Hg1 Mg1 S1 Se1(112̄0) slab (P3m1), from the bulk band edges
functional: ML-HSE06
VBM depth below vacuum: 6.0 eV

F16 La1 Sr7(110) slab (Fm3̄m)
functional: ML-r2SCAN
γ_surf: 0.5 J m⁻²

N2 P5 Sr12 (C2/m)
functional: ML-r2SCAN
ρ(300 K): 105 μΩ cm

SmPt2Cu2 (I4/mmm), (105) surface
functional: ML-r2SCAN
γ_surf: 1.4 J m⁻²

Ga12C3P8 (R3m)
functional: ML-r2SCAN
predicted band gap: 0.8 eV

Cd1 P2 Zn2 (P3̄m1), 300 K
functional: ML-r2SCAN
phonon thermal conductivity of the isotopically pure crystal: 2.1 W/(m K)

zinc-blende AlSb(110)/orthorhombic MgTe₂O₅(001) heterointerface
functional: ML-r²SCAN+rVV10 with HSE06 band edges
valence band step from MgTe₂O₅ to AlSb: 1.2 eV

Sr7Ca3Ni9O19 (Cmmm), Sr migration by the interstitial mechanism, charge: 2, path: the easiest
functional: ML-r²SCAN on a learned potential's paths
migration barrier E_m: 1.7 eV

C9 Ni12 Rh2 Zn29 (P2/m)
functional: ML-r2SCAN
plasma frequency ω_p: 3.0 eV

Ir(110)–ML GeSe interface
functional: ML-r²SCAN+rVV10 with HSE06 band edges
remark: this method failed a lab check
n-SBH: 0.8 eV

ErH₂ on top of β-Ga₂O₃(001)
functional: ML-r2SCAN
γ_int: -3.6 J m⁻²

K2 Pa1 Rb1 S14 Tl4 (P2₁/m)
functional: ML-r²SCAN+rVV10
predicted band gap: 1.4 eV